Se(10-10) (P3121)/WSe2(0001) (P63/mmc)
functional: ML-r²SCAN+rVV10
remark: this method failed a lab check
work of separation W_sep: 0.27 J m-2

ScN(100) (Fm-3m)/SrMoO4(112) (I41/a)
functional: ML-r²SCAN+rVV10
remark: this method failed a lab check
work of separation W_sep: 0.81 J m-2

Ti4O5(001) (I4/m)/Si3N4(11-20) (P63/m)
functional: ML-r²SCAN+rVV10
remark: this method failed a lab check
work of separation W_sep: 2.66 J m-2

I41/amd YSi2(001) on P63mc CdO(10-10)
functional: ML-r²SCAN+rVV10
remark: this method failed a lab check
work of separation W_sep: 1.97 J m-2

P6/mmm YCu5(10-10) on Cmcm HfSi2(021)
functional: ML-r²SCAN+rVV10
remark: this method failed a lab check
work of separation W_sep: 2.93 J m-2

Pbca HfO2(010) on Fm-3m HgF2(111)
functional: ML-r²SCAN+rVV10
remark: this method failed a lab check
work of separation W_sep: 1.96 J m-2

Pnma GeSe(001) on P42/mnm SnO2(100)
functional: ML-r²SCAN+rVV10
remark: this method failed a lab check
work of separation W_sep: 0.50 J m-2

Pm-3m LaZn(100) on I-4 ZnAl2Te4(100)
functional: ML-r²SCAN+rVV10
remark: this method failed a lab check
work of separation W_sep: 1.51 J m-2

Im-3m V(110) on P63/mmc Er(10-11)
functional: ML-r²SCAN+rVV10
remark: this method failed a lab check
work of separation W_sep: 3.23 J m-2

Pa-3 RuSe2(100) on Pm-3m CsPbF3(100)
functional: ML-r²SCAN+rVV10
remark: this method failed a lab check
work of separation W_sep: 0.50 J m-2

GaP(110) (F-43m)/TaBO4(110) (I41/amd)
functional: ML-r²SCAN+rVV10
remark: this method failed a lab check
work of separation W_sep: 0.69 J m-2

P-3m1 HfS2(0001) on Ima2 Sr2In2O5(100)
functional: ML-r²SCAN+rVV10
remark: this method failed a lab check
work of separation W_sep: 0.91 J m-2

NbGe2(0001) (P6222)/Nb4AlC3(0001) (P63/mmc)
functional: ML-r²SCAN+rVV10
remark: this method failed a lab check
work of separation W_sep: 4.53 J m-2

YbPd(111) (Pm-3m)/Pt(111) (Fm-3m)
functional: ML-r²SCAN+rVV10
remark: this method failed a lab check
work of separation W_sep: 3.63 J m-2

Sn(101) (I41/amd)/SnF4(001) (I4/mmm)
functional: ML-r²SCAN+rVV10
remark: this method failed a lab check
work of separation W_sep: 0.43 J m-2

LaAsTe(001) (Pnma)/LiF(100) (Fm-3m)
functional: ML-r²SCAN+rVV10
remark: this method failed a lab check
work of separation W_sep: 0.38 J m-2

PtSe2(0001) (P-3m1)/Ta3FC2(0001) (P63/mmc)
functional: ML-r²SCAN+rVV10
remark: this method failed a lab check
work of separation W_sep: 1.44 J m-2

Ca4P2O(001) (I4/mmm)/TiSi(210) (Pnma)
functional: ML-r²SCAN+rVV10
remark: this method failed a lab check
work of separation W_sep: 1.14 J m-2

Sc4C3(110) (I-43d)/Y3Al5O12(100) (Ia-3d)
functional: ML-r²SCAN+rVV10
remark: this method failed a lab check
work of separation W_sep: 2.45 J m-2

R-3m Y2C(0001) on Pnma Ba3GeO(010)
functional: ML-r²SCAN+rVV10
remark: this method failed a lab check
work of separation W_sep: 0.98 J m-2

P-3m1 CaCd2P2(10-11) on Fm-3m HfN(100)
functional: ML-r²SCAN+rVV10
remark: this method failed a lab check
work of separation W_sep: 1.23 J m-2

BaZrO3(110) (Pm-3m)/BaSnF6(01-12) (R-3)
functional: ML-r²SCAN+rVV10
remark: this method failed a lab check
work of separation W_sep: 1.30 J m-2

Fd-3m C(110) on I4/mmm Ba2ZrO4(001)
functional: ML-r²SCAN+rVV10
remark: this method failed a lab check
work of separation W_sep: 0.67 J m-2

GaN(10-10) (P63mc)/AgGaS2(110) (I-42d)
functional: ML-r²SCAN+rVV10
remark: this method failed a lab check
work of separation W_sep: 1.20 J m-2